Machine-learning estimates for possibly hypothetical materials (not simulated directly).

Sc<sub>2</sub>PtAs [Cmcm] was studied in ML-r2SCAN, where its estimated band gap equals 0.00 eV.
La<sub>18</sub>Mg<sub>4</sub>Zn<sub>8</sub>O<sub>39</sub> [P1] was studied in ML-r2SCAN, quasi-harmonic to first order, where its r2SCAN-calculated average linear thermal expansivity at T = 300 K equals 8.6 ppm/°C.
Within ML-r2SCAN+rVV10, AgMg(110) deposited on wurtzite-structured ZnO(10−10) (remark: this method failed a lab check) is found to have a W<sub>sep</sub> of 1.60 J/m2.
Within ML-HSE06 + spin-orbit coupling, the junction between In<sub>0.3125</sub>Al<sub>0.6875</sub>As<sub>0.375</sub>P<sub>0.625</sub> and AlP<sub>0.125</sub>As<sub>0.875</sub> grown on GaAs(001) (remark: this method failed a lab check) is found to have a band offset VBM(first layer) − VBM(second layer) of -0.01 eV.
MnSc<sub>2</sub>ZrS<sub>6</sub> [R3] was studied in ML-HSE06, where its estimated band gap equals 2.24 eV.
a Sr<sub>4</sub>In<sub>2</sub>Te<sub>2</sub>Se<sub>5</sub>(100) slab [P4/mbm] was studied in ML-r2SCAN+rVV10, where its E<sub>surf</sub> equals 0.57 J/m2.
Within ML-r2SCAN, AlV<sub>3</sub>Si<sub>6</sub>Ge<sub>3</sub>As<sub>2</sub>Se<sub>21</sub> [P2<sub>1</sub>/m] is found to have a hole effective mass m<sub>p</sub>* of 4.7 m_0.
AgSc on amorphous HfO2 was studied in ML-r2SCAN (remark: a learned potential made the glass), where its unrelaxed interfacial separation energy per unit area equals 3.36 J/m2.
Within an ML model of a dielectric-dependent hybrid + spin-orbit coupling, the junction between YInO<sub>3</sub> and LaSc<sub>0.75</sub>Al<sub>0.25</sub>O<sub>3</sub> grown on SrTiO<sub>3</sub>(001) (remark: this method failed a lab check) is found to have a band offset CBM(second layer) − CBM(first layer) of 1.20 eV.
Within ML-r2SCAN+rVV10 with HSE06 band edges, Zn<sub>Sb</sub> in K<sub>4</sub>ZnSb<sub>2</sub> [R-3m] (remark: further charges may be stable) is found to have a (1+/0) charge transition level above the VBM of 0.69 eV.
Pt3Sn(111) on SrF2(110) (fluorite structure) was studied in ML-r2SCAN+rVV10 with HSE06 band edges, where its E<sub>c</sub> − E<sub>F</sub> at the interface equals 4.53 eV.
InAs0.1875P0.8125/Al0.625Ga0.375As0.4375Sb0.5625 on GaAs(110) was studied in ML-HSE06 + spin-orbit coupling (remark: this method failed a lab check), where its band offset CBM(second layer) − CBM(first layer) equals 0.33 eV.
Within ML-r2SCAN, ErPdGe [Pnma] is found to have an enthalpy of formation of -1.07 eV atom⁻¹.
Sr<sub>2</sub>Mg<sub>3</sub>Ga<sub>2</sub> [C2/m] was studied in ML-r2SCAN, where its bulk modulus B equals 33.9 GPa.
Ag(111) on Y2O3(110) (bixbyite structure) was studied in ML-r2SCAN+rVV10 with HSE06 band edges, where its E<sub>c</sub> − E<sub>F</sub> at the interface equals 2.78 eV.
Bi(0001) deposited on fluorite-structured BaF<sub>2</sub>(110) was studied in ML-r2SCAN+rVV10 with HSE06 band edges, where its E<sub>c</sub> − E<sub>F</sub> at the interface equals 4.61 eV.
bismuth orthophosphate [P3<sub>1</sub>21] was studied in ML-r2SCAN, where its r2SCAN-calculated ε<sub>inf</sub> equals 3.68.
(In<sub>2</sub>O<sub>3</sub>)<sub>0.504</sub>(SnO<sub>2</sub>)<sub>0.331</sub>(HfO<sub>2</sub>)<sub>0.165</sub> glass was studied in ML-r2SCAN (remark: a learned potential made the glass), where its static relative permittivity ε<sub>r</sub> equals 16.5.
Within ML-r2SCAN, ZnAlAsS [R3m] is found to have an isotropic average of the lattice thermal conductivity tensor at 300 K without isotopic disorder (phonon Boltzmann equation, r2SCAN meta-GGA) of 18.6 W/(m K).
a Eu<sub>3</sub>IrO<sub>7</sub>(021) slab [Cmcm] was studied in ML-r2SCAN, where its work function Φ equals 4.95 eV.
Within ML-r2SCAN+rVV10, one copper and one sulfur atom with their lattice sites swapped in copper disulphide [R-3m] (charge: 0) is found to have an antisite pair formation energy (nearby sites) of 1.75 eV.
Y<sub>2</sub>N<sub>3</sub>H<sub>3</sub> [Pa-3] was studied in ML-r2SCAN (remark: without LO-TO splitting), where its highest-frequency Γ mode without LO–TO splitting equals 3436 cm-1.
amorphous Se61Al33Y6 oxynitride with 33% N was studied in an ML model of a learned potential, where its specific mass equals 3.85 g/cm³.
Within ML-r2SCAN, Ti3Zn6Ge3P16Ru4 [P-4] is found to have a bulk modulus B of 117 GPa.
Within ML-HSE06, CoRhSb<sub>6</sub> [Pmmn] is found to have an estimated band gap of 0.00 eV.
Within an ML model of a dielectric-dependent hybrid + spin-orbit coupling, the junction between β-Al<sub>0.5</sub>In<sub>0.25</sub>Ga<sub>1.25</sub>O<sub>3</sub> and β-In<sub>0.25</sub>Al<sub>0.75</sub>GaO<sub>3</sub> grown on β-Al<sub>1.25</sub>In<sub>0.5</sub>Ga<sub>0.25</sub>O<sub>3</sub>(−201) (remark: this method failed a lab check) is found to have a band offset VBM(first layer) − VBM(second layer) of 0.11 eV.
Within ML-HSE06, Se<sub>O</sub> in Ba<sub>4</sub>AgAuO<sub>6</sub> [Cmcm] (remark: further charges may be stable) is found to have a (1+/0) charge transition level above the VBM of 0.46 eV.
Within ML-r2SCAN+rVV10 with HSE06 band edges, monolayer SnO on Cu3Au(111) (remark: this method failed a lab check) is found to have an E<sub>c</sub> − E<sub>F</sub> at the interface of 1.48 eV.
Within ML-HSE06, V<sub>Nb</sub> in yttrium orthoniobate [P2<sub>1</sub>/c] (remark: further charges may be stable) is found to have a (1+/0) charge transition level above the VBM of 1.29 eV.
Ba<sub>4</sub>Sr<sub>3</sub>Ca [C2/m] was studied in ML-r2SCAN, where its Drude plasma frequency equals 1.48 eV.
Within ML-r2SCAN, the (110) surface of PdTeS2 [I4122] is found to have a VBM depth below vacuum of 5.21 eV.
Within ML-r2SCAN, Ti<sub>4</sub>MnPt<sub>5</sub> [Pmmm] is found to have an estimated band gap of 0.00 eV.